The numbers that follow are not calculations or measurements: all are machine-learned estimates of what the specified method would give. Some random noise has been added.

What does estimated HSE06 give for the neutral complex binding energy of Co at an interstitial site as a nearest neighbour of the Bi-on-C substitution in diamond? 2.0 eV.
Method: estimated r2SCAN; property: solute segregation energy (energy with the dopant at its preferred interface site less that with it in the semiconductor); structure: the Ir2Si/SiGe(001) heterointerface hosting one Ru atom in an interstitial position (remark: an idealized interface); value: about -2.2 eV.
For the nearest-neighbour pair of Cd substituting for Zr and the Be-on-Si substitution in zircon, ZrSiO4, estimated HSE06 gives the binding energy (cost of moving the two defects far apart, all species neutral) as about 0.3 eV.
We consider the Cr interstitial and one Na atom in place of a host Ge atom on neighbouring sites in SiGe (F-43m), for which the estimated HSE06 pair binding energy (neutral charge states, negative if unbound) is 2.2 eV.
We consider an interface holding 7.2e14 S atoms per square centimetre between Ag(111) and ε-TaN-type TaN(10-11) (remark: this method has passed no lab check, and failed one on pairs that react), for which the estimated r2SCAN+rVV10 work of separation (relaxed, with the impurity staying on whichever surface gives the lower energy) is 0.8 J/m2.
The table lists the estimated HSE06 pair binding energy (neutral charge states, negative if unbound) for the Br-on-Si substitution directly beside the Ag interstitial in Si as 1.4 eV.
Next is PdCu3 (relaxed from COD 5910109) on Si(110) with the Zr_i defect at the interface (remark: an idealized interface), where estimated r2SCAN puts the energy of segregation (dopant at the optimal interface site minus dopant in the semiconductor) at -2.7 eV.
The estimated HSE06 functional places the pair binding energy (energy of the isolated neutral defects minus that of the neutral pair) for O at an interstitial site and Fe substituting for Zn in adjacent positions in the ZnS lattice at about 3.4 eV.
According to estimated r2SCAN, the segregation energy (dopant energy at the best interface site minus that inside the semiconductor) for F at an interstitial site where Sb meets Si(111) (remark: an idealized interface) equals about -1.25 eV.
The interfacial dopant segregation energy that estimated r2SCAN assigns to a single Ge atom replacing Si located at the Si(001)/amorphous Sc0.6La0.4O1.5 boundary (remark: an idealized interface; a learned potential made the glass) is -0.10 eV.
In the case of the Ta2C (relaxed from COD 8101059)/Si(001) heterointerface hosting a single Zr interstitial (remark: an idealized interface), the segregation energy (best interface site versus semiconductor bulk, negative values favour pile-up) from estimated r2SCAN is -2.4 eV.
If estimated r2SCAN+rVV10 is used for a layer of Zr(0001) on a substrate of FeB-type TiSi(110) with 6.1 Mn atoms per square nanometre sandwiched between them (remark: this method has passed no lab check, and failed one on pairs that react), the resulting relaxed separation energy per unit area is 3.5 J/m².
